Surrogate-model predictions

## diamond (C), P–Mn defect pair (P_C–Mn_i)
ML-hybrid DFT (HSE06) results
remark: shallow levels aren't counted
(3+/2+) triple donor level above the valence band: 0.85 eV

## tetragonal SrTiO3 (space group I4/mcm), Lu on Ti's site next to a vacancy of Sr
ML-predicted hybrid DFT (HSE06) results
binding energy E_b for Lu_Ti^- + V_Sr^2- ⇌ (Lu_Ti-V_Sr)^3- (positive if bound): -0.18 eV

## bulk 2H-WS2, diffusion of interstitial Y, +3 charge state
ML-estimated DFT (r2SCAN) results
migration barrier: 1.46 eV

## zinc-blende ZnS, defect pair of a La atom occupying a Zn lattice site and vanadium in an interstitial position
ML-predicted hybrid DFT (HSE06) results
remark: shallow levels aren't counted
(+/0) donor level above the valence band: 2.74 eV

## zinc-blende ZnSe (space group F-43m, cubic), Re–O defect pair (Re_Zn–O_i)
ML-predicted hybrid DFT (HSE06) results
remark: shallow levels aren't counted
(+/0) donor level below the conduction band: 0.72 eV

## HfZrO4 (space group Pc, monoclinic), Ta–Ta defect pair (Ta_Hf–Ta_Zr), ordered mixed crystal
surrogate hybrid DFT (HSE06) results
binding energy E_b for neutral pair from neutral constituents (positive if bound): 0.37 eV

## monoclinic ZrO2, Cl–Cu defect pair (Cl_O–Cu_Zr)
ML-predicted hybrid DFT (HSE06) results
binding energy E_b for Cl_O^+ + Cu_Zr^2- ⇌ (Cl_O-Cu_Zr)^- (positive if bound): 1.98 eV

## α-quartz SiO2 (space group P3221), Sc on Si's site next to Se on O's site
estimated hybrid DFT (HSE06) results
binding energy E_b for Sc_Si^0 + Se_O^+ ⇌ (Sc_Si-Se_O)^+ (positive if bound): 3.09 eV

## ZnTe (space group F-43m), Si migration by the vacancy mechanism, zinc-blende, on Zn's site, paired with a vacancy of Zn, charge -2
ML-estimated DFT (r2SCAN) results
migration barrier: 1.55 eV

## c-In2O3, I–Fe defect pair (I_O–Fe_i)
ML-hybrid DFT (HSE06) results
binding energy E_b for I_O^+ + Fe_i^2+ ⇌ (I_O-Fe_i)^3+ (positive if bound): -0.64 eV

## HfSiO4 (space group I41/amd), In on Si's site next to interstitial Ni
ML-estimated hybrid DFT (HSE06) results
binding energy E_b for n-type limit, E_F = E_c (positive if bound): -0.02 eV

## theta-Al2O3, Li–Mg defect pair (Li_Al–Mg_Al)
surrogate hybrid DFT (HSE06) results
remark: shallow levels aren't counted
(-/2-) double acceptor level above the valence band: 1.68 eV

## zinc-blende GaAs, Br–vacancy pair moving on the As sublattice, +1 charge state
ML-DFT (r2SCAN) results
migration barrier: 2.61 eV

## monoclinic HfO2, W–Na defect pair (W_Hf–Na_i)
ML-predicted hybrid DFT (HSE06) results
binding energy E_b for W_Hf^- + Na_i^- ⇌ (W_Hf-Na_i)^2- (positive if bound): 1.2 eV

## ZrSiO4 (space group I41/amd), Sn on Zr's site next to a vacancy of Zr
surrogate hybrid DFT (HSE06) results
remark: shallow levels aren't counted
(4-/6-) transition level above the valence band: 5.95 eV

## zinc-blende BN, O–Cl defect pair (O_N–Cl_i)
ML-predicted hybrid DFT (HSE06) results
remark: shallow levels aren't counted
(+/0) donor level above the valence band: 2.7 eV